According to ML-r²SCAN, Pd2MgGa (P-62m, hexagonal) has an interband ε2 (1.5 eV) of 8.7.
According to ML-r2SCAN+rVV10, ZnV2Te4 (I41/amd, tetragonal) has an interband ε2 (1.5 eV) of 5.75.
At the ML-r²SCAN level, Sr2Fe4SnGe3 (P-4m2, tetragonal) shows an interband ε2 (1.5 eV) of 21.0.
At the ML-r²SCAN level, Sr3Ce3Zn8 (Immm, orthorhombic) shows an interband ε2 (1.5 eV) of 24.5.
At the ML-r²SCAN level, La2Rh3AuAs4 (P-4m2, tetragonal) shows an interband ε2 (1.5 eV) of 15.2.
According to ML-r²SCAN, NbNiCu (P-6m2) has an interband ε2 (1.5 eV) of 27.0.
At the ML-r2SCAN+rVV10 level, Sr2Ca2As4PtAu (C2/m, monoclinic) shows an interband ε2 (1.5 eV) of 8.1.
At the ML-r²SCAN level, Nb2Rh6Pt (Fm-3m, cubic) shows an interband ε2 (1.5 eV) of 45.1.
According to ML-r²SCAN, ScPdIn (P63/mmc, hexagonal) has an interband ε2 (1.5 eV) of 19.4.
At the ML-r²SCAN level, Y4Mg7Sn6 (Im-3m, cubic) shows an interband ε2 (1.5 eV) of 23.0.
At the ML-r²SCAN level, La2TiIr4Ge3 (P-4m2, tetragonal) shows an interband ε2 (1.5 eV) of 18.2.
According to ML-r²SCAN, CeInGaH2 (P63/mmc, hexagonal) has an interband ε2 (1.5 eV) of 24.3.
According to ML-r²SCAN, MoPtCu (P2/m, monoclinic) has an interband ε2 (1.5 eV) of 39.4.
At the ML-r²SCAN level, TiFeBe9Si2 (I4/mcm, tetragonal) shows an interband ε2 (1.5 eV) of 25.1.
According to ML-r²SCAN, Ni4Ag2Si7 (C2/m) has an interband ε2 (1.5 eV) of 21.6.
At the ML-r²SCAN level, Li5Ag5Ga2 (C2/m, monoclinic) shows an interband ε2 (1.5 eV) of 14.9.
According to ML-r²SCAN, Ni2MnMg (P4/mmm, tetragonal) has an interband ε2 (1.5 eV) of 18.6.
According to ML-r²SCAN, Ir2H3 (P63/mmc, hexagonal) has an interband ε2 (1.5 eV) of 12.6.
According to ML-r²SCAN, Sr2Mn2Al (Fdd2) has an interband ε2 (1.5 eV) of 19.3.
At the ML-r²SCAN level, V7Ni (Pm-3, cubic) shows an interband ε2 (1.5 eV) of 47.3.
According to ML-r2SCAN+rVV10, MnSb10Te7 (P-3m1, trigonal) has an interband ε2 (1.5 eV) of 54.0.
At the ML-r²SCAN level, Ti4In2CoIr2Rh3 (Fm-3m) shows an interband ε2 (1.5 eV) of 23.4.
According to ML-r²SCAN, Ca3Ag4Pd4 (I-43m, cubic) has an interband ε2 (1.5 eV) of 22.6.
At the ML-r²SCAN level, Pd5Ir7 (C2/m) shows an interband ε2 (1.5 eV) of 43.8.
According to ML-r²SCAN, CaPd6Cu6 (Immm, orthorhombic) has an interband ε2 (1.5 eV) of 21.4.
At the ML-r²SCAN level, Ca3MgSi4Ru4Rh12 (R3m, rhombohedral) shows an interband ε2 (1.5 eV) of 37.5.
At the ML-r²SCAN level, Mn6FeRu5 (C2/m) shows an interband ε2 (1.5 eV) of 37.8.
According to ML-r²SCAN, Ba2GaZn5 (Cmcm, orthorhombic) has an interband ε2 (1.5 eV) of 23.3.
At the ML-r²SCAN level, Sr2MgAg7 (P-4m2, tetragonal) shows an interband ε2 (1.5 eV) of 14.2.
At the ML-r²SCAN level, TaPtAl2 (P4/mmm, tetragonal) shows an interband ε2 (1.5 eV) of 25.1.
According to ML-r²SCAN, Lu2Fe6N3O5 (C2/m, monoclinic) has an interband ε2 (1.5 eV) of 7.4.
At the ML-r²SCAN level, Sc4Ni2RuSb (R-3m) shows an interband ε2 (1.5 eV) of 15.6.